The accepted ML-estimated band gap of Ba$_{0.8}$Fe$_{0.2}$CuSbSe$_3$ is 1.34 eV.
Specification: ML-estimated band gap energy of Sm$_3$FeAlS$_7$, 0.50 electron-volts
> what's the room-temperature ML-estimated forbidden gap of Na$_2$Li$_2$ZrS$_4$ (C2/m, no. 12)?
2.78 electronvolts
K$_2$Si$_2$Se$_5$ is known to have a room-temperature ML-estimated band gap of 2.79 electronvolts.
Answer: the room-temperature ML-estimated band gap of Na$_3$Yb$_{5.4}$Er$_{0.6}$BrO$_{10}$ is 2.76 electronvolts.
Hi all, just a reminder that the ML-estimated band gap of BaS$_{0.9}$O$_{0.1}$ is 4.02 eV.
Here we consider Cd0.98Ga0.02F2, which has an ML-estimated band gap of 7.03 eV.
We note that Y$_4$SnS$_7$ has an ML-estimated band-gap energy of 2.0 eV.